Rough figures, taken from calculations and perturbed at random

compound & space group & system & theory & remark & result \\
\hline
monoclinic ZrO2 & P21/c & Ge_Zr-Si_Zr complex & approximate HSE06 & - & +1/0 ionization level above the VBM 0.74 eV \\
w-AlN & - & Li on Al's site & approximate HSE06 & - & position of the +1/0 level above the VBM 0.25 eV \\
monoclinic HfO2 & P21/c & Y_Hf substitution & approximate HSE06 & the host may rearrange around Y_Hf(+1) & transition level above valence band (+1/0) 0.51 eV \\
tungstenite (WS2) & P63/mmc & nearest-neighbour pair of Re substituting for W and Cl on the S sublattice & approximate HSE06 & at or just beyond a band edge in HSE06 & position of the +2/+1 level above the VBM -0.44 eV \\
theta-Al2O3 & - & N on O's site next to N on O's site & approximate HSE06 & - & location of ε(+3/+2) above the valence band edge 0.82 eV \\
Hf0.5Zr0.5O2 in hafnia's polar orthorhombic form, with Hf and Zr in alternate (001) planes & - & nearest-neighbor pair of yttrium on the zirconium site and an aluminum atom occupying a zirconium site & approximate HSE06 & the host may rearrange around Al_Zr–Y_Zr(+1) & transition level for +1/0 relative to the VBM -0.05 eV \\
c-In2O3 & - & interstitial F & approximate HSE06 & F_i(+1) can rearrange into a lower defect; F_i can rearrange into a lower defect & thermodynamic charge transition level (+1/0) from the valence band 0.22 eV \\
β-Ga2O3 & - & Be substituting for Ga and substitutional In on the Ga site on neighbouring sites & approximate HSE06 & - & energy of the 0/-1 transition above the valence band top 0.85 eV \\
silicon & - & B atom occupying a Si site paired with a Se atom occupying a Si site & approximate HSE06 & - & ε(+1/0) referenced to the valence band edge 0.83 eV \\
rhombohedral perovskite LaAlO3 & - & O vacancy and the V_O defect side by side & approximate HSE06 & - & ε(+2/+1) − E_V 3.29 eV \\
4H-SiC & - & single C vacancy paired with B on the Si sublattice at nearest-neighbour distance & approximate HSE06 & - & +1/0 charge-state transition energy above the VBM 1.78 eV \\
wurtzite GaN & P63mc & As at a site normally held by N paired with one Li atom in place of a host Ga atom at nearest-neighbour distance & approximate HSE06 & As_N–Li_Ga can rearrange into a lower defect & ε(-1/-2) above the valence band maximum 2.04 eV \\
beta-Si3N4 & - & first-neighbour pair formed by the Al_Si substitutional defect and an interstitial O atom & approximate HSE06 & - & transition level for 0/-1 relative to the VBM 0.41 eV \\
bixbyite Sc2O3 & - & Si_Sc-Si_Sc pair & approximate HSE06 & the host may rearrange around Si_Sc–Si_Sc(+4) & thermodynamic charge transition level (+4/+3) from the valence band 0.46 eV \\
CaF2 & Fm-3m & F vacancy & approximate HSE06 & - & +1/0 level relative to the VBM 7.9 eV \\
zinc-blende AlAs & - & Si occupying one Al site with one Si atom in place of a host Al atom as its nearest neighbour & approximate HSE06 & - & transition level for +2/0 relative to the VBM 1.82 eV \\
wurtzite BeO & - & F substituting for O immediately neighbouring the Be monovacancy & approximate HSE06 & - & thermodynamic charge transition level (0/-1) from the valence band 1.57 eV \\
rutile SnO2 & - & 1NN complex of one Sb atom in place of a host Sn atom with the In-on-Sn substitution & approximate HSE06 & - & +1/0 charge-state transition energy above the VBM 0.11 eV \\
α-Ge & - & V_Ge vacancy & approximate HSE06 & at or just beyond a band edge in HSE06 & (+1/0) level measured from the valence band maximum 0.14 eV \\
α-quartz SiO2 & P3221 & nearest-neighbour pair of one Li atom in an interstitial position and S at a site normally held by O & approximate HSE06 & S_O–Li_i(+1) is lower with its parts further apart; the host may rearrange around S_O–Li_i(-1) & transition level for +1/-1 relative to the VBM 6.27 eV \\
zinc-blende BAs & - & V_B vacancy paired with a hydrogen atom at an interstitial site & approximate HSE06 & - & transition level above valence band (0/-1) 0.58 eV \\
zircon-type HfSiO4 & - & Al_Si-La_Hf pair & approximate HSE06 & Al_Si–La_Hf can rearrange into a lower defect & +1/0 thermodynamic level (from VBM) 0.66 eV \\
zircon (ZrSiO4) & - & N substituting for O next to N in place of one O atom & approximate HSE06 & N_O–N_O(+4) may not be converged; the host may rearrange around N_O–N_O(+3); the host may rearrange around N_O–N_O(+4) & +4/+3 level relative to the VBM 1.06 eV \\
anatase TiO2 & - & nearest-neighbour pair of Mg on the Ti sublattice and the N-on-O substitution & approximate HSE06 & - & location of ε(0/-3) above the valence band edge 2.96 eV \\